Estimated by a model fitted to DFT

tetragonal Ba4As2O (001) with a cubic Ta (100) overlayer
functional: ML-estimated r²SCAN+rVV10
remark: this method failed a lab check: work of separation
interface separation energy: 1.35 J/m²

trigonal BaZnO2 (10-10) with a tetragonal Tb2O2Te (101) overlayer
functional: ML-estimated r²SCAN+rVV10
interface separation energy: 1.71 J/m²